Machine-learning estimates, not calculations

estimated HSE06 run on polar orthorhombic HfO2, Sc substituting for Hf adjacent to the Na interstitial (remark: shallow levels aren't counted) finished: transition level above valence band (+1/0) = 0.5 eV
ML-HSE06 run on theta-Al2O3 (space group C2/m), C_O substitution paired with K replacing an Al atom finished: binding energy (positive if they attract) (C_O(+1) + K_Al(-2) → C_O–K_Al(-1)) = 2.64 eV
ML-HSE06 run on 3C-SiC, P substituting for Si and the La_C substitutional defect on neighbouring sites (remark: shallow levels aren't counted) finished: transition level below conduction band (+3/+2) = 2.08 eV
ML-estimated r2SCAN run on ZrO2, vacancy-mediated Cu_Zr (V_Zr partner) in charge state -6, monoclinic finished: long-range migration barrier = 2.17 eV
surrogate HSE06 run on 2H-MoS2 (space group P63/mmc), substitutional Ta on the Mo site immediately neighbouring As on the S sublattice finished: binding energy for E_F pinned at mid-gap = -0.46 eV
ML-r2SCAN run on AlAs (space group F-43m), Ni migration by the interstitial mechanism, zinc-blende, charge +2 finished: long-range migration barrier = 0.73 eV
ML-predicted HSE06 run on GaN, W_Ga–V_Ga pair in the 0 charge state, wurtzite finished: migration barrier = 2.86 eV
ML-predicted HSE06 run on InGaZnO4 (space group P2/m), Mn on Ga's site next to Na on In's site, an ordered alloy finished: binding energy (positive if they attract) (Fermi level at the conduction band's bottom) = 0.02 eV